Machine-learning estimates for known or invented materials.

Calculations on a (021) slab of Th3Te (thorium telluride) [Cmcm, orthorhombic] with ML-r²SCAN yield a WF of 3.27 eV.